Estimates for ideal, clean interfaces

When a Fe3Al(110)/BaAg5(0001) junction is calculated with ML-estimated r2SCAN+rVV10, the work of separation is 2.35 J/m².
When P63/mmc Zr3Al3C5(0001) on F-43m ZnTe(111)B is calculated with ML-estimated r2SCAN+rVV10 (remark: this method failed a lab check: work of separation), the work of separation is 1.22 J/m².